According to ML-r2SCAN meta-GGA, dilute-limit Sb incorporation in face-centered cubic Pd has a solution energy E_sol (elemental solute reference) of -1.7 eV. At the ML-r2SCAN+rVV10 level, a neutral Ag vacancy in GaHg2AgS4 (space group I-42m) (Ag-rich regime) shows an E_f of 1.0 eV.